VH$_{2}$ (111) deposited on HgCdTe$_{2}$ (112) [zincblende (110)]
functional: ML-r²SCAN+rVV10 with HSE06 band edges
remark: this method failed a lab check
Φ$_{Bn}$: -0.33 eV

Immm V3B4(001) on P63/mmc SrAgP(10-10), fit 2
functional: ML-r²SCAN+rVV10 with HSE06 band edges
remark: this method failed a lab check
Φ$_{Bn}$: 0.77 eV

ErMg (111) deposited on KLaO$_{2}$ (0001)
functional: ML-r²SCAN+rVV10 with HSE06 band edges
remark: this method failed a lab check; 4f levels left out
Φ$_{Bn}$: 3.07 eV

IrO$_{2}$ (101) deposited on PbO (100)
functional: ML-r²SCAN+rVV10 with HSE06 band edges
remark: this method failed a lab check
Φ$_{Bn}$: 1.47 eV

Nb$_{3}$Se$_{4}$ (10$\bar{1}$0) deposited on hexagonal MoTe$_{2}$ (0001)
functional: ML-r²SCAN+rVV10 with HSE06 band edges
remark: this method failed a lab check
Φ$_{Bn}$: 0.32 eV

HfSi (110) deposited on Li$_{3}$As (0001)
functional: ML-r²SCAN+rVV10 with HSE06 band edges
remark: this method failed a lab check
Φ$_{Bn}$: 0.16 eV

NdGa$_{2}$ (10$\bar{1}$1) deposited on RbPrSe$_{2}$ (10$\bar{1}$4)
functional: ML-r²SCAN+rVV10 with HSE06 band edges
remark: this method failed a lab check; 4f levels left out
Φ$_{Bn}$: 0.51 eV

R32 Ni3Se2(10-11) on P42/mnm TiO2(100)
functional: ML-r²SCAN+rVV10 with HSE06 band edges
remark: this method failed a lab check
Φ$_{Bn}$: 0.45 eV